Estimates only: a machine-learned model predicted what each named method would give, and no value below is a calculation or measurement. Some random noise has been added.

With exchange and correlation described by surrogate HSE06, the neutral complex binding energy for the Sc-on-Si substitution and one Cu atom in place of a host Si atom side by side in SiGe is 0.6 eV.
With surrogate r2SCAN, the best-site segregation energy (interface minus semiconductor interior) for substitutional In at the junction of EuSi2 and Si(110) (remark: an idealized interface) is -1.2 eV.
Q: What is the surrogate r2SCAN+rVV10 work of separation (relaxed separated slabs minus the joined interface, per unit area, with the impurity on its preferred side) for the Ir(111)/TaN(001) (rock salt structure) interface after the addition of 0.13 ML of O (remark: this method has passed no lab check, and failed one on pairs that react)? A: 3.3 J/m2.
In the surrogate HSE06 description of interstitial Ti immediately neighbouring Cr at an interstitial site in silicon, the pair dissociation energy (energy needed to split the neutral pair into isolated neutral defects) is 0.87 eV.
Going by surrogate r2SCAN, the relaxed separation energy per unit area for the Au(001)/LiTaO3(10-10) (lithium niobate structure) stack with Si at a coverage of 1 ML between the layers (remark: not checked against measurements) should be 0.60 J/m2.
The surrogate HSE06 data give the defect-defect binding energy for Y2O3 with a single Li interstitial sitting right next to the Ta interstitial (remark: all defects neutral) as 0.1 eV.
For Zn at a site normally held by Si at the buried interface of YIr-covered Si(001) (remark: an idealized interface), surrogate r2SCAN gives the segregation energy per dopant atom as -1.4 eV.
For an interface between V and Ge(110) containing a single Au interstitial (remark: an idealized interface), the segregation energy (best interface site versus semiconductor bulk, negative values favour pile-up) expected from surrogate r2SCAN is -2.1 eV.
Next is the defect in Ge made by adding the Au interstitial to the SnV cluster (remark: all defects neutral), where surrogate HSE06 puts the incremental interstitial binding energy at about 4.20 eV.
Turning to S at an interstitial site with the Co-on-Ge substitution as its nearest neighbour in SiGe, ordered as zinc blende (the real alloy is random) (remark: all defects neutral), the surrogate HSE06 pair binding energy amounts to 1.3 eV.
Entry for the nearest-neighbour pair of a single Ag interstitial and an extra Hf atom between lattice sites in SiGe, ordered as zinc blende (the real alloy is random): surrogate HSE06 defect-pair binding energy (all species neutral, positive for attraction) = 0.6 eV.
With the surrogate r2SCAN functional, the interfacial segregation energy for one Au atom in an interstitial position at the interface that Si(111) forms with NiGe (remark: an idealized interface) works out to -1.86 eV.
Modelling a pair of adjacent defects in Ge (Fd-3m) comprising one Ru atom in an interstitial position and a substitutional Cl atom with surrogate HSE06, one finds that the neutral-pair binding energy is 1.7 eV.
Note on the Ir(111)/rhombohedral MoB2-type MoB2(01-12) junction incorporating F at 12.8 atoms per nm² (remark: not checked against measurements): relaxed interfacial work of separation with surrogate r2SCAN is 0.11 J/m2.
Note on a single Au interstitial at the interface of amorphous AlO1.29N0.14 on Si(001) (remark: an idealized interface; a learned potential made the glass): dopant segregation energy (positive if the dopant prefers the semiconductor interior to every interface site) with surrogate r2SCAN is about -0.9 eV.
If surrogate r2SCAN is used for Tl(0001) bonded to Ti-ended 211 MAX-type Ti2AlN(0001) with N at 6.0 atoms per nm² in between (remark: not checked against measurements), the resulting relaxed separation work is 1.03 J/m2.
The surrogate HSE06 functional places the pair binding energy (neutral charge states, negative if unbound) for Si with Br substituting for Si sitting right next to one Na atom in an interstitial position at about 1.14 eV.
Method: surrogate HSE06; property: binding energy (cost of moving the two defects far apart, all species neutral); structure: the Co-on-Ge substitution and an interstitial Li atom on neighbouring sites in Ge; value: 1.5 eV.
